Properties predicted by machine learning for real and hypothetical materials

1. Lu2Po4O11 [C2/c]: ML-r2SCAN meta-GGA C66 47 GPa
2. CuPdCl6 [C2/m]: ML-r2SCAN+rVV10 hole DOS effective mass 5 m0